| Compound | Theory | Remark | Work of separation [J/m²] |
|---|---|---|---|
| interface between NiAl(110) and LiAlO$_2$(100) | ML-r2SCAN+rVV10 | this method failed a lab check | 0.49 |